Formula, Space group, System, Method, Remark, Result
Cr(110) on a N-terminated MoN(11−20) substrate, -, -, ML-r2SCAN+rVV10, this method failed a lab check, separation work 3.57 J m-2
Zn28.4Ga8.2Ta6.5O56.9 glass, -, -, ML-r2SCAN+rVV10, a learned potential made the glass, energy of formation from the elements -1.99 eV/atom
tetragonal Au2RhPd2V5, P4/mbm, -, ML-r2SCAN, -, unscreened plasma frequency 2.34 eV
PrPt2(110)/SrTiO3(110) junction, -, -, ML-r2SCAN+rVV10, this method failed a lab check, ideal work of separation (W_sep) 1.84 J m-2
SrSiN2, P21/c, interstitial Si, ML-HSE06, further charges may be stable, (+1/0) charge transition level above the VBM 2.49 eV
Fr2YZn2H5N2F6, P-1, -, ML-r2SCAN, -, elastic shear modulus 10.6 GPa
cubic ReAl3, Pm-3n, (310) face, ML-PBEsol, -, γ_surf 1.74 J m-2
PtTe2/ML GaSe junction, -, -, ML-r2SCAN+rVV10, -, work of separation without relaxation 0.24 J m-2
ZrIr3 on AlAs(001), -, -, ML-r2SCAN, -, areal energy density of the interface 0.68 J m-2
In4Pd3Pt3, Pbam, "neutral Pd vacancy, Pd-rich", ML-r2SCAN, -, ΔEf 0.90 eV
orthorhombic RhGeTe, Pbca, H at an interstitial site, ML-HSE06, further charges may be stable, (+1/0) charge transition level above the VBM 0.62 eV
B26.8Hf15.8O28.7N28.7 glass, -, -, ML-r2SCAN, a learned potential made the glass, static dielectric constant 11.6
rhombohedral Pb2LuTaO6, R3, -, ML-HSE06, -, predicted energy gap 4.10 eV
hexagonal Mn4MgInN2, P-6m2, -, ML-r2SCAN, -, formation energy from the elements -0.39 eV/atom
monoclinic HgBiSb, Cm, (13-6) face, ML-r2SCAN+rVV10, -, γ_surf 0.45 J m-2
trigonal Nd8PdPt3Pb4, P-3m1, -, ML-r2SCAN, -, unscreened plasma frequency 2.30 eV
orthorhombic Sr2InO2(BO3), Pbam, (111) face, ML-r2SCAN+rVV10, -, γ_surf 1.17 J m-2
orthorhombic CaPd2In2, Pnma, "neutral missing Pd atom, μ_Pd at the Pd-rich limit", ML-r2SCAN, -, ΔEf 1.28 eV
hexagonal Ti, P6_3/mmc, dilute limit of Ca doping, ML-r2SCAN, -, solution energy E_sol (elemental solute reference) 2.17 eV
"Si(111) with a TaRu overlayer, with Mg segregation", -, -, ML-r2SCAN with HSE06 band edges, this method failed a lab check, Ec − EF at the interface 0.52 eV
non-crystalline manganese-aluminum (73 at.% Mn and 27 at.% Al), -, -, ML-r2SCAN, a learned potential made the glass, ρ 5.08 g/cm3
Ir(001) on a La-terminated La2SiO5(010) substrate, -, -, ML-r2SCAN+rVV10 with HSE06 band edges, -, Ec − EF at the interface 3.08 eV
Ba2Mn3FeCo4O17, P63/mmc, -, ML-r2SCAN+U, -, predicted energy gap 0.90 eV
InSb0.125P0.875/GaSb0.875P0.125 heterojunction on a (001) In0.875Al0.125As substrate, -, -, ML-HSE06 with spin–orbit coupling, this method failed a lab check, conduction band offset of GaP0.125Sb0.875 with respect to InP0.875Sb0.125 0.46 eV
tetragonal Mg32CrV7O40, P4/m, "(310) face, from the bulk band edges", ML-r2SCAN+U, -, ionization energy 2.59 eV
rhombohedral MgZrZn17, R3m, "pair of Zr_Zn and Zn_Zr antisite defects, charge: 0", ML-r2SCAN, -, ΔE for site exchange of a nearby atom pair 1.99 eV
Cu3Ge(100)/TaB(111) junction, -, -, ML-r2SCAN+rVV10, this method failed a lab check, ideal work of separation (W_sep) 3.47 J m-2
amorphous Ni58In10Se22Te10, -, -, ML-r2SCAN+rVV10, a learned potential made the glass, tensile modulus 56 GPa
monolayer SnSe2 on AuIn2(111), -, -, ML-r2SCAN+rVV10, -, work of separation without relaxation 0.83 J m-2
monoclinic Ca3Y3Co4Ir8, Pc, -, ML-r2SCAN, -, unscreened plasma frequency 2.29 eV
tetragonal Mg3Sc20Al3Fe2, I4/mmm, -, ML-r2SCAN, -, predicted energy gap 0.00 eV
monoclinic H2TeO4, P2_1/c, native O interstitial, ML-r2SCAN with HSE06 band edges, further charges may be stable, (+1/0) charge transition level above the VBM 1.89 eV